Estimates, from a fitted model

ML-estimated thermal conductivity [W/(cm K)]:
Mn$_{5}$Sn$_{2}$SO$_{12}$: 0.025
lithium aluminum disulfide (LiAlS$_{2}$): 0.10
GdYB$_{4}$O$_{9}$: 0.050
TmNiAs: 0.054
BaPF$_{8}$: 0.015
CdFe4As4Se: 0.033
Sr$_{3}$AgBr$_{7}$: 0.0056
Y$_{2}$Ga$_{5}$AgWO$_{14}$: 0.019
K$_{0.1}$Tl$_{0.9}$I: 0.0032
KSr$_{3}$Ca$_{4}$V$_{7}$Cu$_{3}$O$_{28}$: 0.022
Cs3LaH6: 0.014
YTaN: 0.16
BaO1.909S0.059: 0.017
Mg(InTe$_{2}$)$_{2}$: 0.014
LiY$_{0.99}$Er$_{0.01}$F$_{4}$: 0.056
Na$_{2}$Cu$_{2}$O$_{3}$: 0.041
FI: 0.012
Y$_{3}$Co$_{5}$O$_{12}$: 0.077
Ca3In2P4: 0.026
SrNi$_{2}$P$_{1.6}$As$_{2.4}$: 0.09
Cr$_{3}$Ga$_{5}$S$_{12}$ (space group Ia$\bar{3}$d, no. 230): 0.027
B$_{2}$Ge$_{2}$O$_{7}$: 0.08
In3GaO6: 0.09
BaY$_{2}$S$_{4}$: 0.019